Estimates, from a fitted model

Columns: ML-estimated static dielectric constant; ML-estimated Debye temperature θ_D [K]
H2O4TiZn 16.7 497
Sr0.04Ca0.96MnO3 40.3 630
KLi2Cl3O9 5.3 305
Ba2Mg0.95Zn0.05MoO6 (No. 225) 20.3 455
Cs2CuI4 6.0 93.0
Ni1.95Zn0.05Mo3O8 11.2 431
Ca2Ta2Bi3BO13 61 350
I12LaYb3 8.1 114
Zn1.44Sr1.56O4 13.7 382
ordered Sn0.25Ge0.75O2 14.0 658
AsCd4OSb 30.1 176
Ag6FeS4 16.3 175
As2Lu2O7S 9.4 329
Ba5O10Sb2 17.3 317
I3N 6.6 102
Ca3Co3P4O16 (P21/c) 8.3 505